Estimated by a model fitted to DFT

compound, symmetry, case, functional, remark, result
4H-SiC, P6_3mc, "Cu_i diffusion, neutral charge state", estimated DFT-HSE06, -, migration barrier 1.18 eV
hexagonal GaN, -, hafnium-scandium pair (Hf_Ga–Sc_Ga), ML-DFT-HSE06, -, "complex binding energy (Hf_Ga^+1 + Sc_Ga^0 ⇌ (Hf_Ga-Sc_Ga)^+1, > 0 is attractive) 0.1 eV"
ferroelectric orthorhombic HfO2, -, vacancy-beryllium pair (V_O–Be_i), estimated DFT-HSE06, -, "complex binding energy (V_O^-2 + Be_i^-2 ⇌ (V_O-Be_i)^-4, > 0 is attractive) 1.02 eV"
alpha-Al2O3, R-3c, cadmium-sodium pair (Cd_Al–Na_i), ML-predicted DFT-HSE06, shallow levels aren't counted, trap level Et − Ev (+1/0) 0.65 eV
monoclinic ZrO2, -, indium-yttrium pair (In_Zr–Y_Zr), estimated DFT-HSE06, -, "complex binding energy (Fermi level in the middle of the gap, > 0 is attractive) -0.12 eV"
diamond cubic Si, Fd-3m, "interstitial F next to interstitial vanadium (V, which isn't a vacancy)", surrogate DFT-HSE06, -, "complex binding energy (F_i^+1 + vanadium_i^+1 ⇌ (F_i-vanadium_i)^+2, > 0 is attractive) 0.42 eV"
h-BN, -, silicon-chlorine pair (Si_B–Cl_i), estimated DFT-HSE06, shallow levels aren't counted, trap level Et − Ev (0/−2) 4.81 eV
β-Ga2O3, -, sodium-titanium pair (Na_Ga–Ti_Ga), ML-predicted DFT-HSE06, -, "complex binding energy (Na_Ga^0 + Ti_Ga^+1 ⇌ (Na_Ga-Ti_Ga)^+1, > 0 is attractive) 0.48 eV"
alpha-quartz SiO2, P3_221, carbon-silicon pair (C_i–Si_i), ML-predicted DFT-HSE06, -, "complex binding energy (neutral defects, > 0 is attractive) 4.74 eV"